# Estimates from a network trained on simulations for real and hypothetical materials

Cs2Ag2HfS4 (C222); ML-r2SCAN+rVV10; ΔHf -1.2 eV/atom
sodium antimonate/potassium tantalate heterostructure on a (001) LaAl0.25In0.75O3 substrate; an ML model of a dielectric-dependent hybrid with spin–orbit coupling (remark: this method failed a lab check); conduction-band edge of KTaO3 above that of NaSbO3 1.4 eV
F-43m SiGe (110) on top of F-43m indium phosphide (100); ML-r2SCAN+rVV10 (remark: this method failed a lab check); work of interfacial separation 1.9 J/m²
hexagonal MgZnP3 (#176); ML-r2SCAN meta-GGA; ε(0) 12
Li2AgGa2 (R-3m); ML-r2SCAN meta-GGA; predicted band-gap energy 0.0 eV
tetragonal BaSrH2Cl2 (#99); ML-r2SCAN and r2SCAN+rVV10; ε_inf 3.3
orthorhombic Hf6Ge(100) slab (#45); ML-r2SCAN meta-GGA; adsorption energy E_ads of O at the r2SCAN level -3.7 eV
hexagonal Ba7Sr2(11-21) slab (#189); ML-r2SCAN meta-GGA; E_ads of H2O (r2SCAN) -0.9 eV